Estimates, from a fitted model

compound | ML-estimated thermal conductivity [W/(m K)]
Tb2Te3 = 1.06
Cs₄SnCl₆ = 0.333
potassium calcium fluoride = 4.44
Sm₂.₉Tm₀.₁Ga₅O₁₂ = 5.8
hexagonal Sc₀.₁₅Al₀.₈₅N (P6₃mc, #186) = 8.4
La₂ZnSe₄ = 1.15
MnNa₂F₄ = 2.44
Ag₀.₈Cu₀.₂Br = 0.374
RbSe₃ = 0.77
K₁.₅Cr₁.₅C₂ = 5.3
BiIF8 = 0.59
Ba₃AlSb₃ = 0.84
Gd2Sr2O7 = 2.13
Cs₀.₄Ti₃Tl₃.₆O₁₄ = 1.77
tetragonal CsAg₅S₃ (P4₂/mnm, #136) = 0.231
Ba₂ZnCo₆Hg₃S₁₅ = 0.99
BeGa₁.₉₈₂Cr₀.₀₁₈O₄ = 11.8
Bi₀.₈₉Tm₀.₁₁BO₃ = 1.54
SrLi₂GeO₄ = 3.54
SrH₂Fe₂As₂O₁₀ = 3.19
monoclinic Nd₂P₃N₇ (C2/c, #15) = 6.4
NaTe₅ = 1.72
NaBTe₂ = 2.06
K₄Gd₂SnTe₄O₁₉ = 1.53